Estimates for ideal, clean interfaces

Pm-3m SmRh(100) on P4/nmm LaOF(101); ML-predicted r2SCAN+rVV10 (remark: this method failed a lab check: work of separation); work of separation 1.36 J/m²
chromium triiodide (0001) [R-3]/SrGa2Te4(110) [Cccm]; ML-predicted r2SCAN+rVV10; work of separation 0.25 J/m²
erbium antimonide (100) [Fm-3m]/CuAu(110) [P4/mmm]; ML-predicted r2SCAN+rVV10; work of separation 1.8 J/m²
tantalum phosphide (001) [I4_1md]/cobalt aluminide (110) [Pm-3m]; ML-predicted r2SCAN+rVV10; work of separation 4.63 J/m²
niobium monoboride (010) [Cmcm]/dicesium trisulfide (110) [Cmc2_1]; ML-predicted r2SCAN+rVV10 (remark: this method failed a lab check: work of separation); work of separation 1.51 J/m²
titanium(III) oxide (0001) [R-3c]/gallium(100) [Cmce]; ML-predicted r2SCAN+rVV10; work of separation 1.77 J/m²
I4/mcm Hf2Si(001) on Fm-3m NaI(110); ML-predicted r2SCAN+rVV10 (remark: this method failed a lab check: work of separation); work of separation 0.84 J/m²
cobalt(0001) [P6_3/mmc]/boron arsenide (110) [F-43m]; ML-predicted r2SCAN+rVV10 (remark: this method failed a lab check: work of separation); work of separation 2.62 J/m²
molybdenum phosphide (10-11) [P-6m2]/barium titanate (100) [P4mm]; ML-predicted r2SCAN+rVV10 (remark: this method failed a lab check: work of separation); work of separation 1.87 J/m²
thorium dioxide (110) [Fm-3m]/La2TiO5(100) [Pnma]; ML-predicted r2SCAN+rVV10; work of separation 1.65 J/m²
zirconium(10-10) [P6_3/mmc]/gallium antimonide (100) [F-43m]; ML-predicted r2SCAN+rVV10 (remark: this method failed a lab check: work of separation); work of separation 3.04 J/m²
gold(110) [Fm-3m]/lanthanum oxychloride (001) [P4/nmm]; ML-predicted r2SCAN+rVV10 (remark: this method failed a lab check: work of separation); work of separation 0.48 J/m²